Within ML-r²SCAN, Cu[B(OLi)4]Cl (space group P4/n) is found to have a largest gap in the phonon spectrum of 279 cm-1.
Ca3V4CdS6O8 (space group F-43m) was studied in ML-r²SCAN, where its largest gap in the phonon spectrum equals 173 cm-1.
SrRh2Zn9 (space group P6/mmm) was studied in ML-r²SCAN, where its largest gap in the phonon spectrum equals 4 cm-1.
Within ML-r²SCAN, Al2Ge3N4 (space group Pca2_1) is found to have a largest gap in the phonon spectrum of 46 cm-1.
Ca2MnCr2Fe3O12 (space group C222) was studied in ML-r2SCAN+U, where its largest gap in the phonon spectrum equals 6 cm-1.
Ca5FeO6 (space group C2/m) was studied in ML-r2SCAN+U, where its largest gap in the phonon spectrum equals 1 cm-1.
Within ML-r²SCAN, Mg2Cu3O5 (space group Cmmm) is found to have a largest gap in the phonon spectrum of 0 cm-1.
Mg2Sn3O8 (space group C2/m) was studied in ML-r²SCAN, where its largest gap in the phonon spectrum equals 4 cm-1.
Within ML-r2SCAN+U, Mg2VSbO6 (space group P1) is found to have a largest gap in the phonon spectrum of 24 cm-1.
Mg2Cd3O8 (space group Amm2) was studied in ML-r2SCAN+U, where its largest gap in the phonon spectrum equals 277 cm-1.
Sr2P2Se6 (space group P21/c) was studied in ML-r2SCAN+rVV10, where its largest gap in the phonon spectrum equals 150 cm-1.
Within ML-r²SCAN, Fe3AlB4 (space group Pmmm) is found to have a largest gap in the phonon spectrum of 95 cm-1.
Within ML-r²SCAN, Cu9Ir4Ru3 (space group P-1) is found to have a largest gap in the phonon spectrum of 0 cm-1.
Within ML-r²SCAN, Fe7Ta (space group Im-3m) is found to have a largest gap in the phonon spectrum of 1 cm-1.
Within ML-r2SCAN+U, CoSc2PdO8 (space group Cmmm) is found to have a largest gap in the phonon spectrum of 13 cm-1.
TaCu3Si6P9 (space group P2_1/c) was studied in ML-r²SCAN, where its largest gap in the phonon spectrum equals 21 cm-1.
SrTe2 (space group Pcca) was studied in ML-r2SCAN+rVV10, where its largest gap in the phonon spectrum equals 13 cm-1.
ThIn2Ni9 (space group R-3m) was studied in ML-r²SCAN, where its largest gap in the phonon spectrum equals 7 cm-1.
ZrTiAs6 (space group I4mm) was studied in ML-r²SCAN, where its largest gap in the phonon spectrum equals 3 cm-1.
Within ML-r²SCAN, NaKIr2O4 (space group P-3m1) is found to have a largest gap in the phonon spectrum of 65 cm-1.
CaBi4O9 (space group P4/n) was studied in ML-r²SCAN, where its largest gap in the phonon spectrum equals 17 cm-1.
Within ML-r²SCAN, Fe6Si5 (space group C2/m) is found to have a largest gap in the phonon spectrum of 8 cm-1.
GaMgB3O7 (space group Cmme) was studied in ML-r²SCAN, where its largest gap in the phonon spectrum equals 1 cm-1.
Within ML-r²SCAN, Sr2PdP2O7 (space group C2/c) is found to have a largest gap in the phonon spectrum of 211 cm-1.
Within ML-r2SCAN+rVV10, TeSb3S8 (space group R-3m) is found to have a largest gap in the phonon spectrum of 9 cm-1.
Within ML-r2SCAN+rVV10, Er3Hf2B8Br3O19 (space group P4/nmm) is found to have a largest gap in the phonon spectrum of 90 cm-1.
Within ML-r2SCAN+U, TmFe2BO6 (space group C2/m) is found to have a largest gap in the phonon spectrum of 149 cm-1.
Ba2Sr3Ca3O8 (space group Pm-3m) was studied in ML-r²SCAN, where its largest gap in the phonon spectrum equals 6 cm-1.
Within ML-r²SCAN, YFeSe3 (space group P1) is found to have a largest gap in the phonon spectrum of 10 cm-1.
Within ML-r²SCAN, Po3O3N2 (space group Cmcm) is found to have a largest gap in the phonon spectrum of 158 cm-1.
Within ML-r²SCAN, KSmSe2 (space group P-3m1) is found to have a largest gap in the phonon spectrum of 0 cm-1.
Within ML-r²SCAN, Cs2O (space group Fm-3m) is found to have a largest gap in the phonon spectrum of 29 cm-1.